Approximate values from a learned model for possibly hypothetical materials (not simulated directly):

[ML-HSE] (10-12)-oriented Ag2SrBaP2 surface [P-3m1, no. 164], from the bulk band edges: electron affinity χ = 2.31 eV
[ML-r2SCAN+rVV10] arsenic(III) sulfide (As2S3) [C2, no. 5], (20-3) slab, from the bulk band edges: electron affinity χ = 3.93 eV
[ML-HSE] Y2O3 [C2/m], (100) surface, from the bulk band edges: electron affinity χ = 0.77 eV
[ML-HSE] Ba2CdB2S6 [C2/m], (20-1) surface, from the bulk band edges: electron affinity χ = 3.54 eV
[ML-HSE] (011)-oriented Y6In6GeRuBr20 surface [C2221, no. 20], from the bulk band edges: electron affinity χ = 3.67 eV
[ML-HSE] (112)-oriented BaTiV2O8 surface [C2/m, no. 12], from the bulk band edges: electron affinity χ = 4.69 eV
[ML-HSE] (041)-oriented Sr2Si6O13 surface [Cmcm, no. 63], from the bulk band edges: electron affinity χ = 1.49 eV
[ML-HSE] LiTiO3 [R-3], (10-14) surface, from the bulk band edges: electron affinity χ = 4.43 eV
[ML-HSE] (31-1)-oriented Mn2Na3SbS6 surface [C2/m, no. 12], from the bulk band edges: electron affinity χ = 3.81 eV
[ML-r2SCAN+rVV10] (001)-oriented Bi2Mn2Ba surface [I4/mmm, no. 139], from the bulk band edges: electron affinity χ = 1.41 eV
[ML-r2SCAN+rVV10] (130)-oriented AuLa2RbSe4 surface [Cmcm, no. 63], from the bulk band edges: electron affinity χ = 2.95 eV
[ML-HSE] (001)-oriented Mn2SrSi2O7 surface [C2/c, no. 15], from the bulk band edges: electron affinity χ = 1.40 eV
[ML-HSE] (100)-oriented MnBa2F8 surface [C2/m, no. 12], from the bulk band edges: electron affinity χ = 4.86 eV
[ML-r²SCAN] (110)-oriented Re3Tl2S6 surface [C2/c, no. 15], from the bulk band edges: electron affinity χ = 3.37 eV
[ML-r²SCAN] (110)-oriented Mn7Ba9O20 surface [C2/c, no. 15], from the bulk band edges: electron affinity χ = 1.28 eV
[ML-HSE] Cs2KScF6 [I4/m], (001) surface, from the bulk band edges: electron affinity χ = -0.91 eV
[ML-HSE] (010)-oriented BaVO6P surface [P21/c, no. 14], from the bulk band edges: electron affinity χ = 3.54 eV
[ML-HSE] beryllium sulfide (BeS) [F-43m, no. 216], (100) slab, from the bulk band edges: electron affinity χ = 2.50 eV
[ML-HSE] (001)-oriented PtScO3 surface [Pnma, no. 62], from the bulk band edges: electron affinity χ = 3.86 eV
[ML-r²SCAN] (001)-oriented C4H6AgN3O3S surface [P-1, no. 2], from the bulk band edges: electron affinity χ = 3.14 eV
[ML-HSE] (221)-oriented MnPbO4 surface [Pbcn, no. 60], from the bulk band edges: electron affinity χ = 5.98 eV
[ML-r²SCAN] (120)-oriented SnHgAu2S4 surface [Pmn21, no. 31], from the bulk band edges: electron affinity χ = 5.21 eV
[ML-HSE] barium nitridoborate (Ba3B2N4) [P212121, no. 19], (011) slab, from the bulk band edges: electron affinity χ = -0.46 eV
[ML-r2SCAN+rVV10] sodium iron phosphate (NaFePO4) [Pna21, no. 33], (110) slab, from the bulk band edges: electron affinity χ = 2.13 eV
[ML-r2SCAN+U] Co3NbO8 [P1], (1-11) surface, from the bulk band edges: electron affinity χ = 5.71 eV
[ML-r2SCAN+rVV10] Ag2SnSSe2 [Cmc21], (100) surface, from the bulk band edges: electron affinity χ = 5.19 eV
[ML-r2SCAN+rVV10] (001)-oriented ZnBe2Sr2BaBr12 surface [Cmc21, no. 36], from the bulk band edges: electron affinity χ = 2.78 eV
[ML-r²SCAN] (01-12)-oriented YInO3 surface [R-3c, no. 167], from the bulk band edges: electron affinity χ = 2.49 eV
[ML-r²SCAN] (110)-oriented MoGeO5 surface [C2/c, no. 15], from the bulk band edges: electron affinity χ = 6.85 eV
[ML-r²SCAN] zirconium dioxide (ZrO2) [I41/amd, no. 141], (101) slab, from the bulk band edges: electron affinity χ = 2.87 eV
[ML-HSE] Sc(NO3)3 [P21/c], (100) surface, from the bulk band edges: electron affinity χ = 4.25 eV
[ML-HSE] (001)-oriented AcCs2SbP2S9 surface [P21212, no. 18], from the bulk band edges: electron affinity χ = 2.25 eV